{"formula": "glassy Si0.75Ti0.11B0.07Zn0.07O1.895", "xc": "ML-r2SCAN with HSE06's shift", "remark": "a learned potential made the glass; this method failed a lab check", "predicted band gap energy by the Tauc method [eV]": 4.9}
{"formula": "glassy silicon strontium oxynitride (Sr/(Si+Sr) = 0.13, N/(N+O) = 0.59)", "xc": "ML-r2SCAN with HSE06's shift", "remark": "a learned potential made the glass; this method failed a lab check", "predicted band gap energy by the Tauc method [eV]": 4.9}
{"formula": "glassy Zr0.78Al0.22O1.89", "xc": "ML-r2SCAN with HSE06's shift", "remark": "a learned potential made the glass; this method failed a lab check", "predicted band gap energy by the Tauc method [eV]": 5.2}
{"formula": "amorphous B43Mo37Ge20 oxynitride with 25% N", "xc": "ML-r2SCAN with HSE06's shift", "remark": "a learned potential made the glass; this method failed a lab check", "predicted band gap energy by the Tauc method [eV]": 3.5}
{"formula": "glassy Ga0.35Si0.3W0.29In0.06O2.085", "xc": "ML-r2SCAN with HSE06's shift", "remark": "a learned potential made the glass; this method failed a lab check", "predicted band gap energy by the Tauc method [eV]": 4.4}
{"formula": "glassy silicon boron oxynitride (B/(Si+B) = 0.17, N/(N+O) = 0.36)", "xc": "ML-r2SCAN with HSE06's shift", "remark": "a learned potential made the glass; this method failed a lab check", "predicted band gap energy by the Tauc method [eV]": 5.3}
{"formula": "glassy hafnium zirconium silicon oxynitride (Zr/(Hf+Zr+Si) = 0.45, Si/(Hf+Zr+Si) = 0.09, N/(N+O) = 0.29)", "xc": "ML-r2SCAN with HSE06's shift", "remark": "a learned potential made the glass; this method failed a lab check", "predicted band gap energy by the Tauc method [eV]": 3.6}
{"formula": "glassy Si0.53Hf0.47O2", "xc": "ML-r2SCAN with HSE06's shift", "remark": "a learned potential made the glass; this method failed a lab check", "predicted band gap energy by the Tauc method [eV]": 6.0}